Estimates, from a fitted model

For each compound: ML-estimated mean atomic volume [Å³]; ML-estimated characteristic Debye temperature [kelvin]; ML-estimated bulk modulus [GPa]; ML-estimated Young's modulus [GPa]; ML-estimated microhardness [GPa]
SiP2H18Ba6F4: 14.53, 270, 26.9, 40.7, 2.17
Pr2Ba3Si6: 27.0, 280, 47.9, 78, 3.88
Ca6Co12Ge4C: 16.05, 340, 98, 125, 6.4
LiH6Mo3N2Br: 11.32, 310, 40.2, 56, 3.10
K2Nd4Nb2Ag2O13: 14.79, 350, 102, 120, 6.1
Ba3Yb2SO5 (P4/mmm): 18.79, 290, 84, 111, 5.6
TlV2HO7: 13.26, 280, 43.5, 54, 3.34
H3B5OClN2: 11.71, 390, 20.1, 36.1, 3.18
Nd3As11B4: 18.85, 300, 79, 105, 6.4
AlInBr4 (Pnma): 34.5, 110, 9.8, 11.5, 0.59
double perovskite Ba2LuNbO6: 14.69, 430, 151, 222, 8.5
InRhPt2: 15.59, 270, 218, 206, 2.28
Co2OSc: 11.56, 450, 178, 190, 8.3
Sn0.96Ge0.04Br2: 31.4, 130, 19.5, 18.7, 0.445
BaH4Ni2O14P6: 12.56, 390, 41.1, 62, 4.69
TaCoSi: 13.30, 480, 235, 347, 12.5